Machine-learning estimates for possibly hypothetical materials:

Compound  Space group  Theory  Remark  Maximum zone-center phonon frequency (no LO-TO splitting) [cm^-1]
tetragonal ordered Ba0.5Sr0.5TiN2  P4mm  ML-r2SCAN  without LO-TO splitting  796
triclinic CsAgNb4P2S20  P1  ML-HSEsol  without LO-TO splitting  624
ZnGeGa4Se8  P-4  ML-r²SCAN+rVV10  without LO-TO splitting  258
rhombohedral Ba9TiO11  R-3c  ML-r²SCAN+rVV10  without LO-TO splitting  554
monoclinic Ba2TcF8  C2/m  ML-r2SCAN  without LO-TO splitting  598
triclinic GdMg2GaSeO3  P1  ML-r2SCAN  without LO-TO splitting  601
rhombohedral SrNi2TeO6  R3  ML-r²SCAN+U  without LO-TO splitting  700
cubic NbRu3  Pm-3m  ML-r2SCAN  without LO-TO splitting  196